Machine-learning estimates for possibly hypothetical materials (not simulated directly).

At the ML-r2SCAN+rVV10 level, a-As31Ge46S23 (remark: a learned potential made the glass) shows a mean number of nearest neighbours of 3.2.